formula  space group  theory  remark  result
CuMgOF2  P1  ML-r2SCAN meta-GGA  -  hole effective mass m_h* 9.3 m₀
a-Si₀.₉₁Sr₀.₀₉O₁.₀₆N₀.₅₇  -  an ML model of a learned potential  -  mass density 2.77 g/cm^3
In₀.₂₅Al₀.₇₅N₀.₉₃₇₅P₀.₀₆₂₅/MgSe₀.₈₇₅Te₀.₁₂₅ interface, strained to InP (001)  -  ML-HSE06 + SOC  this method failed a lab check  valence band step from MgSe₀.₈₇₅Te₀.₁₂₅ to In₀.₂₅Al₀.₇₅N₀.₉₃₇₅P₀.₀₆₂₅ 0.16 eV
tetragonal MgVO₂  #99  ML-r2SCAN+U  -  predicted E_g 2.01 eV